| Compound | Symmetry | Case | Functional | Remark | Result |
|---|---|---|---|---|---|
| Mg4CuRhAu | P1 | - | ML-DFT-r2SCAN | - | energy of formation -0.36 eV per atom |
| P-4m2 InGaSb2(100) [zincblende (110)] on Fm-3m MgO(100) | - | - | ML-r2SCAN+rVV10 with HSE06 band edges | - | valence offset (film less substrate) 2.23 eV |
| amorphous HfSiO4 covered by Hf3Nb | - | - | ML-DFT-r2SCAN | a learned potential made the glass | unrelaxed work of separation 3.02 J/m² |
| GeSi2O6 | C2/c | N_{O} center | ML-r2SCAN with HSE06 band edges | further charges may be stable | transition level above valence band (0/-1) 3.52 eV |
| ordered RbIn0.75Ga0.25P | Pm | - | ML-DFT-r2SCAN | - | estimated band gap 0.89 eV |
| amorphous HfO2 covered by NbTc, with 7 O/nm² at the interface | - | - | ML-DFT-r2SCAN | a learned potential made the glass | unrelaxed work of separation 3.15 J/m² |
| amorphous Al2O3 covered by CuSi | - | - | ML-DFT-r2SCAN | a learned potential made the glass | unrelaxed work of separation 1.20 J/m² |
| Y2In/Si(110) stack | - | - | ML-DFT-r2SCAN | - | interface energy -0.32 J/m² |
| AlNb3O9 | P-6c2 | (10-10) face | ML-RPBE | - | adsorption energy of N by RPBE 1.98 eV |
| Nb3FeB3Mo2Os3 | Cmmm | - | ML-DFT-r2SCAN | - | energy of formation -0.42 eV per atom |
| Rb4Pd6O5 | P31m | - | ML-r2SCAN+U | - | bulk modulus 38.9 GPa |
| P63/mmc YSF(10-10) on P-4m2 InGaAs2(001) [zincblende (100)], fit 2 | - | - | ML-r2SCAN+rVV10 with HSE06 band edges | - | valence offset (film less substrate) -2.64 eV |
| CaRh4Sb12 | Im-3 | - | ML-DFT-r2SCAN | - | energy of formation -0.46 eV per atom |
| CaCu2ZrO4 | Pbcm | - | ML-DFT-HSE06 | - | estimated band gap 3.59 eV |
| arsenic-selenium glass (41 at.% As and 59 at.% Se) | - | - | ML-r2SCAN+D3 | a learned potential made the glass | estimated gap without tail states 1.69 eV |
| TlHf9TaO21 | P-1 | - | ML-DFT-HSE06 | - | estimated band gap 4.08 eV |
| NaBa3SiS3 | I-43m | - | ML-DFT-HSE06 | - | estimated band gap 1.93 eV |
| rutile TeO2 | - | O_Te–Te_O double antisite, charge: 0 | ML-r2SCAN+U | - | energy to exchange two nearby atoms 4.96 eV |
| tetragonal CuGaS2(101)/tetragonal LuPO4(100) junction | - | - | ML-r2SCAN+rVV10 with HSE06 band edges | - | valence offset (film less substrate) 3.59 eV |
| MgLaGa3O7 | Cmm2 | - | ML-DFT-r2SCAN | - | electronic permittivity 3.42 |
| PbTc(PO4)2 | C2/m | - | ML-DFT-r2SCAN | - | estimated band gap 1.95 eV |
| HfCoSi | P4/nmm | (0 0 1) face | an ML model of the study of adsorption in HSE06+D4 (starting from r2SCAN's structures) | - | adsorption energy of CO by HSE06+D4 -2.43 eV |
| In0.25Al0.4375Ga0.3125N/In0.125Al0.6875Ga0.1875N on ZnO(0001) | - | - | ML-HSE06 with spin–orbit coupling | this method failed a lab check | electron barrier from the first layer into the second 0.59 eV |
| Pt3Os | Immm | - | ML-DFT-r2SCAN | - | mean linear thermal expansion at 300 K 8.4 ppm/K |
| (HfO₂)₀.₉₅₃(Nb₂O₅)₀.₀₄₇ glass | - | - | ML-r2SCAN with HSE06's shift | a learned potential made the glass; this method failed a lab check | estimated Tauc gap 4.54 eV |
| Fm-3m KH(100) on R-3 TiNb3O6(10-11) | - | - | ML-r2SCAN+rVV10 with HSE06 band edges | - | valence offset (film less substrate) -1.22 eV |
| Ca2PtSnO6 | P2_1/c | N_{O} center | ML-r2SCAN with HSE06 band edges | further charges may be stable | transition level above valence band (0/-1) 1.88 eV |
| Fe(110) on PtSi(210) (MnP structure) | - | - | ML-r2SCAN+rVV10 | this method failed a lab check | work of separation 3.49 J/m² |
| AuCu3 on BP(110) | - | - | ML-r2SCAN with HSE06 band edges | this method failed a lab check | electron barrier 1.29 eV |
| YNb7O19 | P-6c2 | neutral O vacancy, O-rich | ML-DFT-r2SCAN | - | defect formation energy 3.99 eV |
| Nb9VO25 | I-4 | Nb and V on each other's sites, charge: 0 | ML-DFT-r2SCAN | - | energy to exchange two nearby atoms 1.14 eV |
| TiPoS | Pm-3m | - | ML-r2SCAN+rVV10 | - | estimated band gap 0.00 eV |